1. KRaP in Pnma, orthorhombic: ML-r2SCAN+rVV10 bulk modulus 25.0 GPa